Estimates for ideal, clean interfaces

* TaB$_2$ (10-11) [P6/mmm]/MoTe$_2$ (0001) [P6$_3$/mmc] stack: surrogate r²SCAN+rVV10 (remark: this method failed a lab check: work of separation) work of separation (WoS) 0.54 J/m2
* HoTe (100) [Fm-3m]/IrSi (101) [Pnma] stack: surrogate r²SCAN+rVV10 work of separation (WoS) 1.91 J/m2
* Bi (01-15) [R-3m]/Ge (111) [Fd-3m] stack: surrogate r²SCAN+rVV10 (remark: this method failed a lab check: work of separation) work of separation (WoS) 1.19 J/m2
* P6/mmm YCu5(11-21) on Fm-3m Ar(111): surrogate r²SCAN+rVV10 (remark: this method failed a lab check: work of separation) work of separation (WoS) 0.18 J/m2
* CoAl (100) [Pm-3m]/ZnTe (100) [F-43m] stack: surrogate r²SCAN+rVV10 (remark: this method failed a lab check: work of separation) work of separation (WoS) 2.65 J/m2
* FeAs$_2$ (010) [Pnnm]/Cu$_3$TaSe$_4$ (110) [P-43m] stack: surrogate r²SCAN+rVV10 work of separation (WoS) 0.65 J/m2
* TaAs$_2$ (10-1) [C2/m]/Pt$_2$Si$_3$ (0001) [P6$_3$/mmc] stack: surrogate r²SCAN+rVV10 work of separation (WoS) 1.56 J/m2
* In (101) [I4/mmm]/Mo$_2$N (100) [I4$_1$/amd] stack: surrogate r²SCAN+rVV10 work of separation (WoS) 2.16 J/m2
* film of Y (0001) on FeSi-type RhSi (110): surrogate r²SCAN+rVV10 (remark: this method has passed no lab check, and failed one on pairs that react) interfacial cleavage energy 3.48 J/m2
* Fm-3m Th(111) on P-3m1 MgO2H2(0001): surrogate r²SCAN+rVV10 (remark: this method failed a lab check: work of separation) work of separation (WoS) 0.53 J/m2
* ZnO$_2$H$_2$ (101) [P2$_1$2$_1$2$_1$]/Cs$_2$HgO$_2$ (001) [I4/mmm] stack: surrogate r²SCAN+rVV10 work of separation (WoS) 0.46 J/m2
* YZn (110) [Pm-3m]/CuAl (001) [C2/m] stack: surrogate r²SCAN+rVV10 work of separation (WoS) 2.76 J/m2
* W (110) [Im-3m]/Pd$_3$Sn (100) [Pm-3m] stack: surrogate r²SCAN+rVV10 work of separation (WoS) 4.71 J/m2
* film of Li (110) on V-terminated A15-type V$_3$Si (111): surrogate r²SCAN+rVV10 (remark: this method has passed no lab check, and failed one on pairs that react) interfacial cleavage energy 2.14 J/m2
* V$_2$AlC (0001) [P6$_3$/mmc]/Fe (100) [Im-3m] stack: surrogate r²SCAN+rVV10 work of separation (WoS) 5.15 J/m2
* C2/c Bi2Ti4O11(201) on P-3m1 La2O3(0001): surrogate r²SCAN+rVV10 work of separation (WoS) 1.3 J/m2
* Ni$_3$Sn$_4$ (20-1) [C2/m]/PtTe (0001) [R-3m] stack: surrogate r²SCAN+rVV10 work of separation (WoS) 1.09 J/m2
* Cu (111) [Fm-3m]/Ca$_2$AsI (10-14) [R-3m] stack: surrogate r²SCAN+rVV10 (remark: this method failed a lab check: work of separation) work of separation (WoS) 1.18 J/m2
* Cmcm InPO4(011) on Cmcm NaAlF4(010): surrogate r²SCAN+rVV10 work of separation (WoS) 0.38 J/m2
* P63/mcm Zr5Al3C(10-10) on P-6m2 MoP(10-10): surrogate r²SCAN+rVV10 work of separation (WoS) 3.35 J/m2
* Ta (100) [Im-3m]/YOF (0001) [R-3m] stack: surrogate r²SCAN+rVV10 (remark: this method failed a lab check: work of separation) work of separation (WoS) 0.99 J/m2
* ErMg (110) [Pm-3m]/TiC (100) [Fm-3m] stack: surrogate r²SCAN+rVV10 work of separation (WoS) 2.64 J/m2
* Ti$_3$InN (111) [Pm-3m]/Cr$_3$C (010) [Pnma] stack: surrogate r²SCAN+rVV10 work of separation (WoS) 5 J/m2
* BaPdS$_2$ (110) [Cmcm]/LaGaO$_3$ (110) [Pnma] stack: surrogate r²SCAN+rVV10 work of separation (WoS) 0.75 J/m2